Machine-learning estimates, not calculations

| Crystal | Functional | Remark | Work of separation [J/m²] |
|---|---|---|---|
| CaF<sub>2</sub>(110) covered by TiRu(110) | ML-estimated r2SCAN+rVV10 | this method failed a lab check: work of separation | 0.9 |